Predictions of a model fitted to DFT (not simulated directly)

| compound | symmetry | functional | remark | highest Γ-point phonon frequency [cm⁻¹] |
|---|---|---|---|---|
| O6 Rb2 Si1 U1 | P4₂/m, tetragonal | ML-r2SCAN meta-GGA | without LO-TO splitting | 1021 |
| Hf1 N2 Sn1 | R3̄m, rhombohedral | ML-HSE06 hybrid DFT | without LO-TO splitting | 601 |
| Cu1 Ni4 O8 | R3̄m, rhombohedral | ML-r²SCAN+U | without LO-TO splitting | 628 |
| Ba2 Mg5 Sb2 Se4 Te6 | C2/m, monoclinic | ML-r²SCANh | without LO-TO splitting | 295 |
| magnesium orthostannate | Pnma, orthorhombic | ML-r2SCAN meta-GGA | without LO-TO splitting | 745 |
| Fe2 Sn1 Ta1 | Fm3̄m, cubic | ML-r2SCAN meta-GGA | without LO-TO splitting | 247 |
| HRhO2 | Fmm2 | ML-r2SCAN meta-GGA | without LO-TO splitting | 1934 |
| Be2 Se1 Sn7 Te8 | P2₁3, cubic | ML-r²SCAN+rVV10 | without LO-TO splitting | 498 |
| Ag1 Sr8 | Ia3̄d, cubic | ML-r2SCAN meta-GGA | without LO-TO splitting | 122 |
| Se4 Sm2 Zn1 | Fd3̄m, cubic | ML-r2SCAN meta-GGA | without LO-TO splitting | 218 |
| Er1 Ge3 Sm2 | Pm, monoclinic | ML-r2SCAN meta-GGA | without LO-TO splitting | 214 |
| Ba1 Fe1 La1 Mn1 O6 | R3, rhombohedral | ML-r2SCAN meta-GGA | without LO-TO splitting | 682 |
| Cd(H₂PCa₃)₂·H₂Ca | P1̄, triclinic | ML-r²SCAN+rVV10 | without LO-TO splitting | 1053 |
| Eu1 K1 O8 Se2 | C2/c, monoclinic | ML-r2SCAN meta-GGA | without LO-TO splitting | 949 |
| Ca2LaB3ZrSi2O14 | C2 | ML-HSE06 hybrid DFT | without LO-TO splitting | 1231 |
| Ho1 In2 O6 Sc1 | P1̄, triclinic | ML-r2SCAN meta-GGA | without LO-TO splitting | 655 |